Crystal; Symmetry; Functional; Result
CsBrF₄ (cesium tetrafluorobromate); #71; ML-r2SCAN meta-GGA; electronic contribution to the dielectric constant from r2SCAN 2.38
ordered Cs₀.₅K₁.₅S; #12; ML-HSE06 hybrid DFT; electronic part of the relative permittivity (εel) 3.04
AgScSiS₄; #74; ML-HSE06 hybrid DFT; electronic part of the relative permittivity (εel) 6.76
Zn₃FeCr₈S₁₆; #160; ML-r2SCAN meta-GGA; electronic contribution to the dielectric constant from r2SCAN 8.7